Sm2CuO4 (I4/mmm)
functional: ML-r2SCAN+U
remark: 4f levels left out
estimated direct band gap: 1.55 eV

calcium scandium copper selenide Ca2Sc2Cu8Se9 (Cmcm)
functional: ML-HSE06+D3
estimated direct band gap: 1.89 eV

C5H5MnIN6O (P2_1/c)
functional: ML-HSE
estimated direct band gap: 3.03 eV

yttrium barium tantalum bromide Y2BaTa6Br18 (R-3)
functional: ML-HSE
estimated direct band gap: 1.79 eV

ZrH10C4OS2N3 (P1)
functional: ML-HSE
estimated direct band gap: 3.55 eV

C9H12N8 (P-1)
functional: ML-HSE
estimated direct band gap: 4.09 eV

PrSbBr6 (C2)
functional: ML-r2SCAN+rVV10
remark: 4f levels left out
estimated direct band gap: 3.20 eV

Mg2MnHg9Te12 (P-43m)
functional: ML-HSEsol
estimated direct band gap: 0.67 eV

sodium nickel titanium oxide Na3Ni2TiO6 (C2)
functional: ML-r2SCAN+U
estimated direct band gap: 0.77 eV

CuSc2(As2O7)2 (P2_1/c)
functional: ML-HSE
estimated direct band gap: 4.55 eV

SrSiOS2 (P4/mmm)
functional: ML-r²SCAN
estimated direct band gap: 1.75 eV

calcium tantalum oxide Ca4Ta2O9 (C2/c)
functional: ML-HSE
estimated direct band gap: 5.72 eV